Values estimated by a neural network for possibly hypothetical materials:

Task: estimate the ML-r2SCAN result for Y4Ga2Ge5 (P2/m).
Answer: estimated band gap 0.00 eV

Q: What does ML-r2SCAN give for BaV2O3(PO4)2 (P-42m)?
A: The estimated band gap is 2.29 eV.

Task: estimate the ML-r2SCAN+rVV10 result for Zr2Si6SnGe17Se51 (R3m).
Answer: estimated band gap 0.30 eV

Task: estimate the ML-r2SCAN+U result for Mg2TcSnO6 (P21/c).
Answer: estimated band gap 1.85 eV

Task: estimate the ML-r2SCAN+rVV10 result for Mg3ZnTe4 (P-43m).
Answer: estimated band gap 2.45 eV

Q: What does ML-r2SCAN give for RbBa3Na2ZnH11 (C2/c)?
A: The estimated band gap is 2.84 eV.

Task: estimate the ML-r2SCAN+rVV10 result for Ho3Bi7Te5Se9 (P21) (remark: 4f levels left out).
Answer: estimated band gap 0.74 eV

Task: estimate the ML-r2SCAN result for Rb5Ba6Ca4Pu5O30 (P-1).
Answer: estimated band gap 1.59 eV